Machine-learning estimates, not calculations

the Ru(10-11)/SiO2(001) (P4_12_12) interface was studied in ML-estimated r²SCAN+rVV10 (remark: this method failed a lab check: work of separation), where its ideal work of separation (W_sep) equals 2.25 J/m².